Estimates, from a fitted model

# ML-estimated room-temperature thermal conductivity [W/m·K]; ML-estimated Debye temperature θ_D [K]
Li<sub>0.96</sub>Ag<sub>0.04</sub>InSe<sub>2</sub>, 3.4, 220
Hf<sub>0.99</sub>Mn<sub>0.01</sub>S<sub>2</sub>, 7.3, 230
Nb<sub>1.1167</sub>Cr<sub>0.0113</sub>Se<sub>2</sub>, 3.1, 227
Sr<sub>0.7</sub>Ba<sub>0.3</sub>O, 2.8, 367
Mg0.6Cd0.4F2, 4.8, 423
PTm, 10, 345
Mo0.9La0.1S2, 10, 326
Pb<sub>0.62</sub>Ge<sub>0.38</sub>S (Pnma), 0.61, 190
O<sub>13</sub>PbSr<sub>5</sub>Zr<sub>3</sub>, 1.9, 456
Ca<sub>4</sub>Nb<sub>2</sub>O<sub>9</sub>, 3.4, 528
BaS<sub>4</sub>SnV<sub>2</sub>, 1.4, 275
PdTm2As2, 1.8, 262
BiFMnPbS<sub>3</sub>, 0.77, 203
ClCu<sub>2</sub>H<sub>3</sub>Se<sub>3</sub> (P2<sub>1</sub>/c), 1.4, 207
RuSbY, 11, 290
Cd<sub>0.48</sub>Sr<sub>0.52</sub>F<sub>2</sub> (Fm-3m), 2.2, 331